Estimates, from a fitted model

Columns: ML-estimated atomic volume [Å³]; ML-estimated formation enthalpy [eV per atom]
K2LaAg3Te4, 30.9, -0.92
Na6TaSi2O2Br3, 22.1, -1.44
Ba2SF2, 23.9, -3.54
GdAl₂B₂C, 12.50, -0.48
MgC4ON2K4Br2, 22.0, -0.95
K₄SiS₄, 28.1, -1.42
CaCu₃, 17.23, -0.10
Ga₂Cu₃Mo₆O₁₈, 10.85, -1.82
Eu3Ge2Pt7, 19.02, -0.91
Ag₂In₆Se₁₂Sn, 27.6, -0.54
AlZn₂AgS₄, 20.3, -0.98
Ag₃TeMoO₆F₃, 14.03, -1.35
GdI₇O₁₉, 15.60, -0.69
R3̄m Pr₂Fe₆Ge₄Au, 16.33, -0.39
KErZnTeSe6, 27.4, -0.94
Ba2HfAg2S5, 24.0, -1.59
SrCuGeH₂O₅, 11.33, -1.79
YTaBi2OsO8, 13.60, -2.18
Be₀.₀₅AsRu₀.₉₅, 15.15, -0.33
MgC₉N, 9.59, 0.04
Ca₀.₀₆Cd₀.₉₄O, 13.35, -1.43
P6₃mc K₃Sr₃GaAs₄, 30.9, -0.91
SiH₁₀N₄O₄, 8.35, -0.78
Hf₀.₄₇Ti₀.₅₃GeO₄, 10.36, -2.73
Sr₂LiGaGe₂, 24.4, -0.58
P1̄ Li₇H₄IFO₂, 11.86, -1.54
Sr₃BO₃F₃, 14.60, -3.59
Ho₃InC, 22.8, -0.68
CsKGeN₂O₂, 19.08, -1.11
Pbam Nd₂Fe₄O₉, 12.37, -2.45
Cu₂AsF₆, 13.45, -1.81
TaInO₃, 15.04, -2.45